Machine-learning estimates, not calculations

{"formula": "Fm-3m Pt(111) on R-3m Bi(0001)", "xc": "surrogate r2SCAN+rVV10", "work of separation [J/m²]": 1.61}
{"formula": "Fd-3m Ge(100) on R-3m MgB9N(10-11)", "xc": "surrogate r2SCAN+rVV10", "work of separation [J/m²]": 2.03}
{"formula": "Pm-3m LaPd3(100) on Pm-3m LuMg(110)", "xc": "surrogate r2SCAN+rVV10", "work of separation [J/m²]": 4.07}
{"formula": "cubic GaP(110) with a cubic Ca3BiN(110) overlayer", "xc": "surrogate r2SCAN+rVV10", "work of separation [J/m²]": 0.87}
{"formula": "Cu(111) on ReO3(110) (rhenium trioxide structure)", "xc": "surrogate r2SCAN+rVV10", "remark": "this method has passed no lab check, and failed one on pairs that react", "work of separation [J/m²]": 0.88}
{"formula": "cubic Tl2PtCl6(100) with a cubic Mo3Ga(100) overlayer", "xc": "surrogate r2SCAN+rVV10", "remark": "this method failed a lab check: work of separation", "work of separation [J/m²]": 1.83}
{"formula": "hexagonal LaGa2(0001) with a hexagonal Ti(0001) overlayer", "xc": "surrogate r2SCAN+rVV10", "work of separation [J/m²]": 3.55}
{"formula": "cubic BaNbO3(110) with a Cu3Au-type PaIr3(100) overlayer", "xc": "surrogate r2SCAN+rVV10", "work of separation [J/m²]": 2.32}
{"formula": "orthorhombic KAuO2(011) with a rhombohedral As(0001) overlayer", "xc": "surrogate r2SCAN+rVV10", "remark": "this method failed a lab check: work of separation", "work of separation [J/m²]": 0.41}
{"formula": "Pm-3m Ti3InN(111) on Fm-3m CoSi2(111)", "xc": "surrogate r2SCAN+rVV10", "work of separation [J/m²]": 3.58}
{"formula": "Pnma NiGe(101) on Fd-3m HfW2(110)", "xc": "surrogate r2SCAN+rVV10", "work of separation [J/m²]": 4.38}
{"formula": "cubic SrPd2(100) with a η′-Cu6Sn5(001) overlayer", "xc": "surrogate r2SCAN+rVV10", "work of separation [J/m²]": 2.3}
{"formula": "P-6m2 TaN(10-10) on P6/mmm BaAg5(10-10)", "xc": "surrogate r2SCAN+rVV10", "work of separation [J/m²]": 1.71}
{"formula": "orthorhombic Pd2B(101) with a cubic LaPd3(111) overlayer", "xc": "surrogate r2SCAN+rVV10", "work of separation [J/m²]": 2.96}
{"formula": "Cu(001) on Co-ended CoSi(111) (FeSi structure)", "xc": "surrogate r2SCAN+rVV10", "remark": "this method has passed no lab check, and failed one on pairs that react", "work of separation [J/m²]": 3.03}
{"formula": "fcc Al(111) with a bcc Li(111) overlayer", "xc": "surrogate r2SCAN+rVV10", "work of separation [J/m²]": 1.44}
{"formula": "cubic Mg2Sn(110) with a monoclinic Ni5Ge3(100) overlayer", "xc": "surrogate r2SCAN+rVV10", "remark": "this method failed a lab check: work of separation", "work of separation [J/m²]": 2.18}
{"formula": "P-4m2 Si3Ge(112) [diamond structure (110)] on F-43m ZrCoBi(110)", "xc": "surrogate r2SCAN+rVV10", "work of separation [J/m²]": 2.36}
{"formula": "rhombohedral BiI3(0001) with a cubic GaP(100) overlayer", "xc": "surrogate r2SCAN+rVV10", "work of separation [J/m²]": 0.33}
{"formula": "Fm-3m YB12(100) on Pnma Ba3GeO(010)", "xc": "surrogate r2SCAN+rVV10", "remark": "this method failed a lab check: work of separation", "work of separation [J/m²]": 1.57}
{"formula": "hexagonal Nb3S4(10-10) with an orthorhombic W2C(010) overlayer", "xc": "surrogate r2SCAN+rVV10", "work of separation [J/m²]": 2.61}
{"formula": "Pm-3n Cr3Si(111) on Pmn21 Cu2MgSiSe4(110)", "xc": "surrogate r2SCAN+rVV10", "remark": "this method failed a lab check: work of separation", "work of separation [J/m²]": 2.01}
{"formula": "α-Mg3Sb2(0001) with a hexagonal TaB2(10-11) overlayer", "xc": "surrogate r2SCAN+rVV10", "remark": "this method failed a lab check: work of separation", "work of separation [J/m²]": 1.37}
{"formula": "cubic ZrC(100) with a fcc Pt(100) overlayer", "xc": "surrogate r2SCAN+rVV10", "work of separation [J/m²]": 3.97}